1. Au3Y2Cu4 (P-3m1): ML-r2SCAN hyperbolic window width 0.000 eV
2. YSi3 (I4/mmm): ML-r2SCAN hyperbolic window width 0.000 eV